# A fitted model's guesses (not calculations)

Calculations on a-ZrO2 with a Pt3Cr metal gate with ML-r2SCAN meta-GGA (remark: a learned potential made the glass) yield an unrelaxed work of separation of 2.10 J m⁻².